# Estimates from a network trained on simulations for possibly hypothetical materials (not simulated directly)

When the (11-20) face of zinc magnesium telluride (ZnMgTe<sub>2</sub>) (P3m1, No. 156) (from the bulk band edges) is calculated with ML-r²SCAN+rVV10, the EA is 3.59 eV. We ran ML-r²SCAN+rVV10 on In1 Sb1 Te1 Zn1 (R3m, No. 160) and found that its hole effective mass in the ab plane is 0.292 mₑ. When TmNi4In (F-43m) is calculated with ML-r2SCAN, the T<sub>vis</sub> of a 10 nm film is 30.9 %. When the (102) surface of BaK2GeSe4 (I-42m) (from the bulk band edges) is calculated with ML-r2SCAN, the EA is 2.01 eV.